Properties predicted by machine learning for real and hypothetical materials (not simulated directly).

We ran ML-r2SCAN+rVV10 with HSE06 band edges on a Si dopant on an As site in SbAs$_3$Se$_6$ (P2$_1$/m, #11) (remark: further charges may be stable) and found that its transition level above valence band (0/-1) is 0.33 eV. We ran ML-r2SCAN+rVV10 with HSE06 band edges on Bi on S's site in CdS (P63mc) (remark: further charges may be stable) and found that its transition level above valence band (0/-1) is 1.41 eV. We ran ML-HSE06 hybrid DFT on a Br dopant on a Se site in Sn$_2$P$_2$Se$_6$ (P2$_1$/c, #14) (remark: further charges may be stable) and found that its transition level above valence band (0/-1) is 1.07 eV. We ran ML-r2SCAN with HSE06 band edges on a Mg dopant on an O site in Na$_2$O$_2$ (P$\bar{6}$2m, #189) (remark: further charges may be stable) and found that its transition level above valence band (0/-1) is 3.17 eV. We ran ML-r2SCAN with HSE06 band edges on a Ni dopant on an Au site in CaAuAlO$_4$ (P2$_1$/c, #14) (remark: further charges may be stable) and found that its transition level above valence band (0/-1) is 1.88 eV. We ran ML-r2SCAN+rVV10 with HSE06 band edges on Pd on Cd's site in TlCd3In3AgTe12 (P1) (remark: further charges may be stable) and found that its transition level above valence band (0/-1) is 0.52 eV. We ran ML-HSE06 hybrid DFT on a Si dopant on a Sb site in BiSbTe$_3$ (P2/m, #10) (remark: further charges may be stable) and found that its transition level above valence band (0/-1) is 0.20 eV. We ran ML-r2SCAN with HSE06 band edges on a Ni antisite on the Ge site in La$_6$NiGe$_2$S$_{14}$ (P3, #143) (remark: further charges may be stable) and found that its transition level above valence band (0/-1) is 0.74 eV. When Zn on Cu's site in SrCu2SiSe4 (F-43m) is calculated with ML-HSE06 hybrid DFT (remark: further charges may be stable), the transition level above valence band (0/-1) is 1.79 eV. We ran ML-r2SCAN with HSE06 band edges on Al on Ge's site in CdGeAsP (Cc) (remark: further charges may be stable) and found that its transition level above valence band (0/-1) is 0.00 eV. We ran ML-HSE06 hybrid DFT on a Se antisite on the Sb site in YSb$_3$Se$_6$ (Pm, #6) (remark: further charges may be stable) and found that its transition level above valence band (0/-1) is 0.40 eV. When a H self-interstitial in RbSbH$_2$Cl$_8$ (P$\bar{1}$, #2) is calculated with ML-HSE06 hybrid DFT (remark: further charges may be stable), the transition level above valence band (0/-1) is 2.63 eV.